Surrogate-model predictions

ML-HSE06 predicts that a nearest-neighbor Na_Al–N_O pair in α-Al2O3 (space group R-3c, #167) (remark: shallow levels aren't counted) has a trap level Et − Ev (+4/+3) of 0.67 eV.